Estimates, from a fitted model

For each compound: ML-estimated compression modulus [GPa]; ML-estimated Debye temperature [kelvin]
CuSeO4 (space group Pnma), 54 345
Rb6HgTe4, 15.6 119
F2, 4.01 157
SrCo0.9Ni0.1Ge2O6, 104 419
MnBrF, 36.9 235
GeFO, 25.8 270
CuAl2Se4 (space group No. 227), 69 245
Ti0.8Zr0.274Al0.8797C0.0463, 114 481
Ba2AgSc0.98Cr0.02O4, 91 305
Eu2MgSb2 (space group No. 194), 39.7 209
K6AlSn3Cl21, 13.4 173
Zn0.8Mg0.2Se, 61 266
Na3Mn2F7, 59 414
WSe3, 32.4 180
Zn0.97Ti0.03O (space group No. 186), 140 427
Sr14In4Hg2N7, 44.9 234
Bi0.4La4.6Ti5O17.05, 151 458
Tb2As7Pd12, 135 226
CaZnSi2S6, 45.7 332
Nd2Mn3Ga6O15, 146 432
K4BaSiTeO7, 40.5 286
Zr0.4In0.4F3.6, 35.8 324
K(OsSb3)4, 100 252
Ni2C2, 222 559
K3SmSb2, 20.4 171
NdFe4Pd10, 159 287
Cu3P2, 109 325
Na2ReO4, 40.0 319
LiScGeO4, 120 585
Co3Cr3N, 247 521
Mg0.215Sr0.4572Ca0.3048O, 105 509
LaTi4Fe11Cu, 141 395